Estimates, from a fitted model

Inset: BrFMg; ML-estimated C_33 = 100 GPa.